Surrogate-model predictions

1. bulk 2H-MoS2, 1NN complex of a single W atom replacing Mo with Te on the S sublattice: ML-HSE06 binding energy (positive if they attract) (between neutral defects) -0.04 eV
2. zinc-blende InP, complex of the K_i defect and a single Co interstitial at nearest-neighbour separation: ML-predicted HSE06 E_B (neutral) -0.18 eV
3. wurtzite ZnO (P63mc), V_O defect paired with Lu occupying one Zn site at nearest-neighbour distance: ML-predicted HSE06 binding energy of the complex formed via Lu_Zn(+1) + v_O(0) → Lu_Zn–v_O(+1) -0.18 eV
4. α-Al2O3, Ca_Al-Fe_i pair: ML-estimated HSE06 association energy for Ca_Al(-1) + Fe_i(0) → Ca_Al–Fe_i(-1) 0.33 eV
5. wurtzite BeO, La_Be substitutional defect with an extra Na atom between lattice sites as its nearest neighbour: ML-estimated HSE06 binding energy (positive if they attract) (between neutral defects) 2.95 eV
6. hexagonal GaN, complex of the Cl-on-N substitution and Mg substituting for Ga at nearest-neighbour separation: ML-estimated HSE06 pair binding energy for a Fermi level at mid-gap 1.37 eV
7. alpha-quartz SiO2 (P3221), As occupying one Si site immediately neighbouring an extra Li atom between lattice sites: ML-predicted HSE06 energy gain upon As_Si(-1) + Li_i(-1) → As_Si–Li_i(-2) 0.74 eV
8. beta-Si3N4 (P63/m), nearest-neighbour configuration of a single Na interstitial and Y at a site normally held by Si: surrogate HSE06 neutral binding energy 5.33 eV